Machine-learning estimates, not calculations

crystal	space group	case	theory	remark	result
3C-SiC	F-43m	S at a C site paired with Te replacing a C atom	surrogate HSE06	shallow levels aren't counted	transition level above valence band (+4/+3) 1.76 eV
wurtzite GaN	P63mc	B_Ga-Sb_Ga complex	ML-predicted HSE06	shallow levels aren't counted	ε(+2/0) above the valence band maximum 3.16 eV
α-quartz SiO2	-	Na_i defect and the As_O substitutional defect side by side	ML-predicted HSE06	shallow levels aren't counted	thermodynamic charge transition level (0/-2) from the valence band 7.23 eV
quartz-type GeO2	-	Be_Ge-S_O complex	surrogate HSE06	shallow levels aren't counted	+4/+3 thermodynamic level (from VBM) 0.34 eV
HfZrO4	Pc	complex of P occupying one O site and a single N atom replacing O at nearest-neighbour separation, an ordered alloy	ML-HSE06	shallow levels aren't counted	energy of the +4/+2 transition above the valence band top 2.31 eV
rock-salt MgO	-	Sr substituting for Mg and a single Mg vacancy side by side	ML-estimated HSE06	shallow levels aren't counted	thermodynamic -1/-2 level above the valence band 1.41 eV
antiferrodistortive SrTiO3	-	Ba_Ti-Ti_i pair	ML-HSE06	shallow levels aren't counted	transition level above valence band (+1/0) 3.19 eV
HfO2	Pca21	Cd on Hf's site next to F on O's site	ML-estimated HSE06	shallow levels aren't counted	E(0/-1) − E_VBM 0.95 eV
wurtzite ZnO	-	Ge on the Zn sublattice and interstitial Li on neighbouring sites	estimated HSE06	shallow levels aren't counted	transition level above valence band (+3/+1) 1.89 eV
sphalerite-type CdTe	-	Br on Te's site next to Sn on Cd's site	surrogate HSE06	shallow levels aren't counted	location of ε(+3/+1) above the valence band edge 0.32 eV
monoclinic Ga2O3	-	interstitial Cu immediately neighbouring a single Mo atom replacing Ga	ML-predicted HSE06	shallow levels aren't counted	ε(+3/+2) referenced to the valence band edge 1.61 eV
theta-Al2O3	C2/m	iron in place of one aluminum atom paired with titanium at an aluminum site	ML-HSE06	shallow levels aren't counted	transition level above valence band (+1/0) 3.23 eV